Surrogate-model predictions

- HfSiO4, diffusing Ge interstitials with charge +2, zircon-type: ML-predicted r2SCAN activation energy for migration 0.74 eV
- Si2N2O, mobile interstitial Mg carrying total charge 0, orthorhombic: surrogate HSE06 migration barrier 0.67 eV
- diamond, C-site Al with an adjacent C vacancy in the -1 charge state: estimated r2SCAN hopping barrier for long-range diffusion 8.08 eV
- zinc-blende BAs, Ca interstitial in the +2 charge state: ML-predicted HSE06 diffusion barrier 2.31 eV
- Al in Fm-3m, Ni migration by the vacancy mechanism, fcc, on Al's site, paired with a vacancy of Al: estimated r2SCAN migration barrier 0.96 eV
- BN in P63/mmc, Ru in interstitial configuration [0], hexagonal: surrogate HSE06 energy barrier for diffusion (excluding formation) 0.36 eV
- GaP in F-43m, migration of interstitial Sn, zinc-blende, charge +4: ML-estimated r2SCAN migration barrier 2.01 eV
- wurtzite AlN, +1 state of mobile interstitial Cr: surrogate r2SCAN kinetic barrier to long-range diffusion 2.14 eV
- zinc-blende ZnTe, vacancy-mediated Hf_Zn (V_Zn partner), q = 0: surrogate r2SCAN energy barrier for diffusion (excluding formation) 1.42 eV
- α-Al2O3, interstitial Sc atom with charge +1: estimated r2SCAN hopping barrier for long-range diffusion 2.65 eV
- SiC in F-43m, mobile interstitial W with charge +6, 3C: ML-estimated HSE06 migration barrier 3.8 eV
- YOF in R-3m, Mn_int [+3], rhombohedral: estimated r2SCAN kinetic barrier to long-range diffusion 1.99 eV
- TiO2 in I41/amd, Ta_int in charge state +3, anatase: ML-r2SCAN activation energy for migration 1.45 eV
- SrTiO3, interstitial Te atom, q = +6, tetragonal: ML-r2SCAN migration barrier 2.73 eV
- AlAs, interstitial Be atoms [0], zinc-blende: ML-estimated r2SCAN migration barrier 0.62 eV
- α-quartz silicon(IV) oxide, migration of the vanadium interstitial, net charge 0: ML-predicted DFT (r2SCAN) migration barrier 0.69 eV